Estimates, from a fitted model

Each compound, then its ML-estimated forbidden gap [electron volts]
SeO (selenium monoxide) 3.07
AsSi0.2Ge0.8 0.97
KLuO2 5.97
CeY3Se6 (P21/m) 1.31
MgHgGeS4 2.78
Cu2CdBr4 (I-42m) 2.93
Zr0.61Ge0.39O2 5.37
Cs2SnBr4.97I1.03 2.29